Formula	Space group	Functional	Electronic polarisability [Å³ per formula unit]
Sr4Ir3TaSe12	R-3m, no. 166	ML-DFT-r2SCAN	85
ZnAcFeWO6	P1, no. 1	ML-DFT-HSE06	17.0
Li(H2SeO3)(HSeO3)	Pc, no. 7	ML-DFT-HSE06	12.2
SiSn7Ge8O32	I-4m2, no. 119	ML-DFT-HSE06	35.6